Properties predicted by machine learning for known or invented materials:

When Zr2Ga/Si (110), with segregated F is calculated with ML-r2SCAN with HSE06 band edges (remark: this method failed a lab check), the Schottky barrier Φ_n is 0.31 eV.
We ran ML-HSE06 on Ga2Ca3As4 [#20] and found that its estimated band gap is 1.33 eV.
When Pmmn RuB2(001) on Fd-3m ZnGa2O4(111) is calculated with ML-r2SCAN+rVV10 with HSE06 band edges (remark: this method failed a lab check), the Schottky barrier Φ_n is 0.65 eV.
We ran ML-r2SCAN+rVV10 on orthorhombic Cr3C2 (100) on a cubic SnF3 (100) substrate, fit 2 (remark: this method failed a lab check) and found that its separation work is 1.63 J/m2.
When B/Be site exchange in Be2B [#225] (charge: 0) is calculated with ML-r2SCAN, the site-exchange energy for two neighboring atoms is 1.65 eV.
When a-Al2O3 with a crystalline Ni3Mo overlayer, interfacial oxygen 2 nm⁻² is calculated with ML-r2SCAN (remark: a learned potential made the glass), the rigid work of separation is 2.09 J/m2.
We ran ML-r2SCAN+rVV10 on Pt2Ba6P [#12] and found that its Drude plasma frequency is 1.67 eV.
When amorphous Co56Li30Y14 oxide is calculated with ML-r2SCAN+rVV10 (remark: a learned potential made the glass), the density (d) is 4.76 g/cm^3.
We ran ML-r2SCAN on Al2MgCaSrN4 [#5] (T = 300 K) and found that its isotopically pure κ_ph is 8.0 W/(m·K).
When NdKO2 [#166] is calculated with ML-r2SCAN, the high-frequency relative permittivity is 3.50.
When Ca2C3(332) [#220] is calculated with an ML model of the study of adsorption in HSE06+D4 (starting from r2SCAN's structures), the CO adsorption energy (HSE06+D4) is -1.31 eV.
We ran ML-RPBE on the (100) surface of Y9Sc6Ni5Rh10 [Cm] and found that its DFT-RPBE adsorption energy E_ads of N is -1.10 eV.
When RhAlMg14Sr4 [#115] is calculated with ML-r2SCAN, the Drude plasma frequency is 3.78 eV.
When amorphous Ge13Sb28Te4S55 is calculated with ML-r2SCAN with HSE06's shift (remark: a learned potential made the glass; this method failed a lab check), the estimated Tauc gap is 1.74 eV.
We ran ML-r2SCAN on Ru9Co2 [#14] and found that its resistivity ρ at 300 K is 37.4 micro-ohm cm.
We ran ML-r2SCAN+rVV10 on CoAl(110) on B-ended ScB2(11−21) (aluminium diboride structure) (remark: this method failed a lab check) and found that its ideal work of separation (W_sep) is 4.04 J/m2.
We ran ML-HSE06 on the (14-50) surface of Cr3GaO6 [R-3] (from the bulk band edges) and found that its ionization energy is 7.11 eV.
We ran ML-HSE06 on Ta incorporated on the Mo sublattice in BaMo4O16Cr2 [#121] (remark: further charges may be stable) and found that its transition level ε(-/0) measured from the VBM is 1.76 eV.
We ran ML-r2SCAN on TcCsO4 [#60] (temperature: 300) and found that its isotopically pure average lattice thermal conductivity at 300 K (r2SCAN, BTE) is 0.50 W/(m·K).
We ran ML-r2SCAN+rVV10 on amorphous Nb8Te53Se39 (remark: a learned potential made the glass) and found that its Young's modulus is 18.7 GPa.
We ran ML-r2SCAN on the (0001) surface of Sc4MgGa3 [R-3m] and found that its work function is 3.35 eV.
When ScNi4Mn3Ge8O24 [#148] is calculated with ML-r2SCAN, the estimated band gap is 1.96 eV.
We ran ML-r2SCAN on KRb3SiPtO5 [#1] and found that its estimated band gap is 2.16 eV.
When the (010) surface of OsMo2Te4 [P-1] is calculated with ML-r2SCAN+rVV10, the surface energy is 0.44 J/m2.